Estimates for ideal, clean interfaces

Im-3m Ta(100) on P63/mmc NiAs(10-10)
functional: estimated r2SCAN+rVV10
work of separation: 3.85 J/m²

P4/nmm InBi(102) on Cmcm Pd3S(001)
functional: estimated r2SCAN+rVV10
work of separation: 2.01 J/m²

rhombohedral NaScO<sub>2</sub> (10-14)/cubic ZrO<sub>2</sub> (111) interface
functional: estimated r2SCAN+rVV10
work of separation: 1.08 J/m²

F-43m ZrCoBi(110) on F-43m CuCl(110)
functional: estimated r2SCAN+rVV10
work of separation: 1.25 J/m²

orthorhombic ScAlN<sub>2</sub> (010) [wurtzite (10-10)]/SiO<sub>2</sub> (110) [I-42d] interface
functional: estimated r2SCAN+rVV10
work of separation: 2.72 J/m²

P-421c Pd4Se(001) on R-3c Al2O3(11-23)
functional: estimated r2SCAN+rVV10
remark: this method failed a lab check: work of separation
work of separation: 1.75 J/m²

Pmn21 Cu2MgSiSe4(010) on R-3m YOF(0001)
functional: estimated r2SCAN+rVV10
work of separation: 0.32 J/m²

cubic Au (100)/hexagonal LaZn<sub>5</sub> (0001) interface
functional: estimated r2SCAN+rVV10
work of separation: 2.99 J/m²

cubic Nb<sub>3</sub>Pt (111)/hexagonal C (0001) interface
functional: estimated r2SCAN+rVV10
work of separation: 1.14 J/m²

Mo (110)/HfGeO<sub>4</sub> (112) (scheelite type)
functional: estimated r2SCAN+rVV10
remark: this method failed a lab check: a work of adhesion's change between two substrates
work of separation: 2.75 J/m²

orthorhombic SrRuO<sub>3</sub> (010)/orthorhombic CoAsS (100) interface
functional: estimated r2SCAN+rVV10
remark: this method failed a lab check: work of separation
work of separation: 1.59 J/m²

Sr (001)/YTaO<sub>4</sub> (−111) (M′-fergusonite type)
functional: estimated r2SCAN+rVV10
remark: this method failed a lab check: a work of adhesion's change between two substrates
work of separation: 0.85 J/m²

cubic RuAl (100)/tetragonal Ti<sub>5</sub>Si<sub>4</sub> (101) interface
functional: estimated r2SCAN+rVV10
work of separation: 6.08 J/m²

hexagonal TiSe (10-10)/orthorhombic Ba<sub>2</sub>ZnAs<sub>2</sub> (010) interface
functional: estimated r2SCAN+rVV10
remark: this method failed a lab check: work of separation
work of separation: 0.52 J/m²

Nb(110) on TiSi2(111) (C49 structure)
functional: estimated r2SCAN+rVV10
remark: this method has passed no lab check, and failed one on pairs that react
work of separation: 3.67 J/m²

cubic HfIr<sub>3</sub> (100)/trigonal Co<sub>2</sub>AlSi<sub>2</sub> (01-11) interface
functional: estimated r2SCAN+rVV10
work of separation: 5.53 J/m²

cubic Nb<sub>3</sub>Sn (110)/orthorhombic NiGe (101) interface
functional: estimated r2SCAN+rVV10
work of separation: 4.35 J/m²

tetragonal CoPt (001)/tetragonal IrO<sub>2</sub> (101) interface
functional: estimated r2SCAN+rVV10
work of separation: 3.69 J/m²

cubic KCl (100)/cubic Mg<sub>2</sub>Si (110) interface
functional: estimated r2SCAN+rVV10
work of separation: 0.44 J/m²

cubic Ti<sub>3</sub>InN (100)/TiO<sub>2</sub> (100) [P4<sub>2</sub>/mnm] interface
functional: estimated r2SCAN+rVV10
remark: this method failed a lab check: work of separation
work of separation: 2.49 J/m²

hexagonal Pd<sub>2</sub>Si (11-21)/monoclinic Pt<sub>3</sub>Si (11-1) interface
functional: estimated r2SCAN+rVV10
work of separation: 3.18 J/m²

I4/mmm In(110) on Fm-3m HfN(100)
functional: estimated r2SCAN+rVV10
work of separation: 1.37 J/m²

cubic ScB<sub>12</sub> (111)/cubic Si (100) interface
functional: estimated r2SCAN+rVV10
remark: this method failed a lab check: work of separation
work of separation: 3.36 J/m²

Zr(0001) on TaB(101) (CrB structure)
functional: estimated r2SCAN+rVV10
remark: this method has passed no lab check, and failed one on pairs that react
work of separation: 4.26 J/m²

trigonal NiTe<sub>2</sub> (0001)/hexagonal Ho (0001) interface
functional: estimated r2SCAN+rVV10
work of separation: 2.5 J/m²

TiSi<sub>2</sub> (010) [Cmcm]/hexagonal Hf (10-10) interface
functional: estimated r2SCAN+rVV10
work of separation: 4.41 J/m²

I4/mmm HfH2(112) on P-6m2 NbN(10-11)
functional: estimated r2SCAN+rVV10
work of separation: 3.18 J/m²

TiAl (101)/TiSi-ended Ti<sub>5</sub>Si<sub>3</sub> (10−11) (Mn5Si3 type)
functional: estimated r2SCAN+rVV10
remark: this method has passed no lab check, and failed one on pairs that react
work of separation: 3.19 J/m²

orthorhombic Sr<sub>2</sub>Nb<sub>2</sub>O<sub>7</sub> (010)/orthorhombic Sb<sub>2</sub>Se<sub>3</sub> (101) interface
functional: estimated r2SCAN+rVV10
work of separation: 0.25 J/m²

hexagonal V<sub>2</sub>GaC (0001)/cubic BaMoO<sub>3</sub> (110) interface
functional: estimated r2SCAN+rVV10
work of separation: 2.9 J/m²

cubic Si (110)/cubic K<sub>2</sub>Pt (110) interface
functional: estimated r2SCAN+rVV10
work of separation: 1.79 J/m²

P-6m2 WC(10-10) on Pm-3m BaSnO3(110)
functional: estimated r2SCAN+rVV10
remark: this method failed a lab check: work of separation
work of separation: 1.9 J/m²